Machine-learning estimates, not calculations

ML-predicted r2SCAN+rVV10 gives silver subfluoride (10-10) (P-3m1)/germanium monosulfide (001) (Pnma) (remark: this method failed a lab check: work of separation) a work of separation of 0.7 J/m².